Surrogate-model predictions (not simulated directly).

| crystal | functional | remark | interfacial work of separation [J m-2] |
|---|---|---|---|
| Co(0001) on ZnF2(100) (rutile structure) | ML-r²SCAN+rVV10 | this method failed a lab check | 0.80 |
| Bi(0001) on WO2(111) (tugarinovite structure) | ML-r²SCAN+rVV10 | this method failed a lab check | 0.63 |
| V(110)–Al2SiO5(101) (andalusite structure) interface | ML-r²SCAN+rVV10 | this method failed a lab check | 1.76 |
| Cu(001) on MgSiN2(100) (β-NaFeO2 structure) | ML-r²SCAN+rVV10 | this method failed a lab check | 1.93 |